A fitted model's guesses (not simulated directly).

Q: What does ML-r2SCAN meta-GGA give for the (10-14) facet of intermetallic Co3Ir4 [R-3m]?
A: The surface formation energy is 2.44 J m⁻².

Task: estimate the ML-r2SCAN+rVV10 result for ML HfS2 supported on Al(110).
Answer: unrelaxed work of separation W_sep 0.73 J m⁻²

Task: estimate the ML-r2SCAN with hybrid band edges result for the AlNbO4–4H-SiC interface (remark: a learned potential made the glass; this method failed a lab check).
Answer: conduction band offset (barrier for electrons) 0.04 eV

Q: What does ML-r2SCAN+rVV10 give for amorphous Hf88Sc12 oxynitride with 50% N (remark: a learned potential made the glass)?
A: The formation energy per atom is -2.71 eV atom⁻¹.

Task: estimate the ML-r2SCAN meta-GGA result for intermetallic Ta2Sn3Tl [R-3m].
Answer: shear modulus G 37.5 GPa

Q: What does ML-HSE06 hybrid DFT give for the (001) facet of GeTeS4 [Pbca] (from the bulk band edges)?
A: The valence band maximum below the vacuum level is 6.51 eV.

Task: estimate the ML-r2SCAN meta-GGA result for the (11-20) facet of MgNb2MoB4 (magnesium niobium molybdenum boride) [P3m1].
Answer: workfunction 4.15 eV

Q: What does ML-r2SCAN meta-GGA give for GeRh5Mg4 [P4/mmm]?
A: The shear modulus G is 82 GPa.